Estimated by a model fitted to DFT

crystal & method & remark & result \\
\hline
Fm-3m TaN(100) on top of I4$_{1}$md TaP(103) & surrogate r2SCAN+rVV10 & - & work of interfacial separation 2.39 J/m^2 \\
P-31c Ti$_{3}$O(10-10) on top of I4/mmm Mn$_{2}$Au(001) & surrogate r2SCAN+rVV10 & - & work of interfacial separation 3.22 J/m^2 \\
P6$_{3}$/mmc Ti(0001) on top of Cmc2$_{1}$ K$_{2}$Se$_{3}$(100) & surrogate r2SCAN+rVV10 & this method failed a lab check: work of separation & work of interfacial separation 3.19 J/m^2 \\
film of Sr(001) on Sc$_{2}$Si$_{2}$O$_{7}$(110) & surrogate r2SCAN+rVV10 & this method failed a lab check: a work of adhesion's change between two substrates & work of separation (WoS) 0.71 J/m^2 \\
Pm-3m BaSnO$_{3}$(100) on top of P6$_{3}$/mmc YSF(10-10) & surrogate r2SCAN+rVV10 & - & work of interfacial separation 0.81 J/m^2 \\
P6/mmm AlB2(10-11) on Pmc21 InGaN2(100) [wurtzite (11-20)] & surrogate r2SCAN+rVV10 & this method failed a lab check: work of separation & work of interfacial separation 2.38 J/m^2 \\
P6$_{2}$22 TaGe$_{2}$(10-11) on top of Fm-3m BaO(100) & surrogate r2SCAN+rVV10 & this method failed a lab check: work of separation & work of interfacial separation 0.86 J/m^2 \\
P-3m1 Sb$_{2}$Te(0001) on top of R-3 BiI$_{3}$(0001) & surrogate r2SCAN+rVV10 & this method failed a lab check: work of separation & work of interfacial separation 0.28 J/m^2 \\
Cmcm CaTi2O4(010) on P6/mmm ThIr5(11-21) & surrogate r2SCAN+rVV10 & - & work of interfacial separation 2.91 J/m^2 \\
P4$_{2}$/mnm SnO$_{2}$(100) on top of Pnma Ca$_{2}$Si(001) & surrogate r2SCAN+rVV10 & - & work of interfacial separation 2.23 J/m^2 \\
Pm-3m YAg(111) on Pm-3m TiTc(100) & surrogate r2SCAN+rVV10 & - & work of interfacial separation 3.38 J/m^2 \\
P6$_{3}$/mcm Zr$_{5}$Si$_{3}$(10-10) on top of P6$_{3}$/m PrBr$_{3}$(10-11) & surrogate r2SCAN+rVV10 & this method failed a lab check: work of separation & work of interfacial separation 1.46 J/m^2 \\